Machine-learning estimates, not calculations

Within ML-r2SCAN+rVV10, Pm-3m NbRh3(111) on P63mc BeO(0001)A (remark: this method failed a lab check: work of separation) is found to have a separation work of 2.44 J/m2. Within ML-r2SCAN+rVV10, P63/mmc Pt2B(10-10) on Fm-3m NaCl(100) (remark: this method failed a lab check: work of separation) is found to have a separation work of 0.42 J/m2. Ti(0001) on NiSb(0001) was studied in ML-r2SCAN+rVV10, where its separation work equals 4.36 J/m2. V-terminated VB2(0001) covered by Y(0001) was studied in ML-r2SCAN+rVV10 (remark: this method has passed no lab check, and failed one on pairs that react), where its ideal work of separation (W_sep) equals 3.28 J/m2. Fm-3m Pd(111) on R-3m RbLaO2(0001) was studied in ML-r2SCAN+rVV10 (remark: this method failed a lab check: work of separation), where its separation work equals 0.58 J/m2. Cu2CdSiTe4(001) on KLaO2(0001) was studied in ML-r2SCAN+rVV10, where its separation work equals 0.27 J/m2. Os(0001) on ZrO2(−111) (baddeleyite structure) was studied in ML-r2SCAN+rVV10 (remark: this method failed a lab check: a work of adhesion's change between two substrates), where its ideal work of separation (W_sep) equals 1.56 J/m2. Within ML-r2SCAN+rVV10, Pm-3m HoRh(110) on P63/mmc Zr(0001) is found to have a separation work of 3.23 J/m2. Within ML-r2SCAN+rVV10, Cmcm TlI(111) on I-42d AgGaSe2(110) is found to have a separation work of 0.43 J/m2. Within ML-r2SCAN+rVV10, P6/mmm LaGa2(10-12) on I-42m Cu2CdSiTe4(001) (remark: this method failed a lab check: work of separation) is found to have a separation work of 1.61 J/m2. Zr3Al3C5(0001) on Rb2PtCl6(111) was studied in ML-r2SCAN+rVV10 (remark: this method failed a lab check: work of separation), where its separation work equals 1.6 J/m2. Within ML-r2SCAN+rVV10, 4H SiC(0001)B on MgPSe3(0001) is found to have a separation work of 0.56 J/m2. Within ML-r2SCAN+rVV10, Mo(110) on MgB2(10-10) is found to have a separation work of 5.23 J/m2. Within ML-r2SCAN+rVV10, B6P(10-11) on Cs2GeF6(110) is found to have a separation work of 0.97 J/m2. LaPd3(100) on Sn(110) was studied in ML-r2SCAN+rVV10, where its separation work equals 2.88 J/m2. Rh(001) on Y2O3(110) (bixbyite structure) was studied in ML-r2SCAN+rVV10 (remark: this method failed a lab check: a work of adhesion's change between two substrates), where its ideal work of separation (W_sep) equals 1.76 J/m2. Bi2O2Se(103) on LaScO3(001) was studied in ML-r2SCAN+rVV10, where its separation work equals 1.15 J/m2. NiSb(10-10) on HfB2(10-11) was studied in ML-r2SCAN+rVV10, where its separation work equals 1.61 J/m2. Within ML-r2SCAN+rVV10, Sm(0001) on YPt2(111) is found to have a separation work of 3.34 J/m2. Hf2Te(100) on PdCu3(110) was studied in ML-r2SCAN+rVV10, where its separation work equals 2.57 J/m2. TbVO4(100) on Sr2NI(0001) was studied in ML-r2SCAN+rVV10, where its separation work equals 0.24 J/m2. Within ML-r2SCAN+rVV10, P3121 IrGe4(10-10) on C2221 Y3TaO7(110) (remark: this method failed a lab check: work of separation) is found to have a separation work of 1.6 J/m2. Within ML-r2SCAN+rVV10, TiAl3(001) on orthorhombic SrZrO3(010) (remark: this method failed a lab check: work of separation) is found to have a separation work of 1.68 J/m2. Within ML-r2SCAN+rVV10, CuAl(001) on GdSb(100) is found to have a separation work of 1.7 J/m2. LuPd(100) on TaO2(100) was studied in ML-r2SCAN+rVV10, where its separation work equals 2.33 J/m2. Within ML-r2SCAN+rVV10, Fm-3m CoSi2(110) on Pm-3m Ti3AlC(100) is found to have a separation work of 3.65 J/m2. F-43m BeTe(110) on Pbca PdSe2(001) was studied in ML-r2SCAN+rVV10, where its separation work equals 0.27 J/m2. Within ML-r2SCAN+rVV10, Ta(110) on Pd4Se(110) is found to have a separation work of 5.02 J/m2. Within ML-r2SCAN+rVV10, TbZn(110) on LaGa2(10-11) is found to have a separation work of 2 J/m2. Pm-3m MgPd(110) on Pm-3m YAg(110) was studied in ML-r2SCAN+rVV10, where its separation work equals 2.28 J/m2. Within ML-r2SCAN+rVV10, Pm-3m Pd3Sn(100) on I4/mmm CaO2(001) (remark: this method failed a lab check: work of separation) is found to have a separation work of 1.27 J/m2. Within ML-r2SCAN+rVV10, TiW(111) [bcc (111)] on W2B(001) is found to have a separation work of 5.66 J/m2.